# Approximate values from a learned model for materials that may not exist

With ML-DFT-r2SCAN, we obtain for Os1 Pt4 Th5 [I4/m, #87] a shear modulus of elasticity of 29.3 GPa. With ML-DFT-r2SCAN, we obtain for Ga2 Re1 [I4/mmm, #139] a shear modulus of elasticity of 93 GPa. With ML-DFT-r2SCAN, we obtain for Cd2 Mn2 Mo1 V1 [R3m, #160] a shear modulus of elasticity of 42.4 GPa. With ML-DFT-r2SCAN, we obtain for Fe2 Mn1 Si2 [Cmcm, #63] a shear modulus of elasticity of 95 GPa. With ML-r2SCAN+D4, we obtain for O1 Ta1 Te1 [P-3m1, #164] a shear modulus of elasticity of 27.8 GPa. With ML-DFT-r2SCAN, we obtain for Ga2 P4 Sb1 Ti14 [P-62m, #189] a shear modulus of elasticity of 82 GPa. Calculations on Mg1 Ru5 [C2/m, #12] with ML-DFT-r2SCAN yield a shear modulus of elasticity of 133 GPa. Calculations on KNpO2(CO3) [P63/mmc] with ML-DFT-r2SCAN yield a shear modulus of elasticity of 22.8 GPa. With ML-DFT-r2SCAN, we obtain for B4 Er1 V1 [Pbam, #55] a shear modulus of elasticity of 209 GPa. Calculations on Nb3 S4 Se2 [C2/m, #12] with ML-DFT-r2SCAN yield a shear modulus of elasticity of 24.2 GPa. With ML-DFT-r2SCAN, we obtain for Ba2 Ge1 O6 Th1 [C2/m, #12] a shear modulus of elasticity of 53 GPa. With ML-DFT-r2SCAN, we obtain for Ga2 Y3 [I4/mcm, #140] a shear modulus of elasticity of 38.4 GPa.